Machine-learning estimates, not calculations

* LaCu₂(101̄1) [P6/mmm] deposited on NbN(100) [Fm3̄m]: ML-predicted r2SCAN+rVV10 work of separation 1.84 J/m²